Machine-learning estimates, not calculations

a film of Ba2ZnAs2(010) (Ibam) on GaPO4(10-12) (P3_121) was studied in estimated r²SCAN+rVV10, where its work of separation (WoS) equals 1.28 J/m².
a film of CaO(100) (Fm-3m) on SrPo(100) (Fm-3m) was studied in estimated r²SCAN+rVV10, where its work of separation (WoS) equals 0.61 J/m².
Within estimated r²SCAN+rVV10, a film of ErAs(100) (Fm-3m) on BaS(100) (Fm-3m) (remark: this method failed a lab check: work of separation) is found to have a work of separation (WoS) of 0.51 J/m².
R-3m AgInO2(01-12) on I41/a ZrGeO4(112) was studied in estimated r²SCAN+rVV10, where its work of separation (WoS) equals 1.46 J/m².